MgZnTeS in R3m
functional: ML-r2SCAN+rVV10 shifted to the HSE06 gap
refractive index in the long-wavelength limit: 2.36

Ag5AuF4 in Cm
functional: ML-r2SCAN shifted to the HSE06 gap
refractive index in the long-wavelength limit: 2.40

scandium oxyfluoride in Cm
functional: ML-r2SCAN+rVV10 shifted to the HSE06 gap
refractive index in the long-wavelength limit: 1.77

Ba1 Hf1 Se2 Te1 in Pnma
functional: ML-r2SCAN+rVV10 shifted to the HSE06 gap
refractive index in the long-wavelength limit: 3.13

Ag1 Cl4 H1 in C2/c
functional: ML-r2SCAN+rVV10 shifted to the HSE06 gap
refractive index in the long-wavelength limit: 2.06

Al2 Cu1 H1 O4 in P21/m
functional: ML-r2SCAN shifted to the HSE06 gap + SOC
refractive index in the long-wavelength limit: 1.86

C18H12O6 in P-1
functional: ML-r2SCAN+rVV10 shifted to the HSE06 gap
refractive index in the long-wavelength limit: 1.88

Cu5 Ge4 Na2 O14 in P-1
functional: ML-r2SCAN shifted to the HSE06 gap
refractive index in the long-wavelength limit: 1.85

Na3Li2P5O10 in C2
functional: ML-r2SCAN shifted to the HSE06 gap
refractive index in the long-wavelength limit: 1.65

Nb2 O7 Pb1 Tl2 in I4/mmm
functional: ML-r2SCAN shifted to the HSE06 gap
refractive index in the long-wavelength limit: 2.41

C2 Ga1 K1 O6 in R-3
functional: ML-r2SCAN shifted to the HSE06 gap
refractive index in the long-wavelength limit: 1.63

Cu1 O6 Se1 Sn1 in C2/c
functional: ML-r2SCAN shifted to the HSE06 gap
refractive index in the long-wavelength limit: 2.03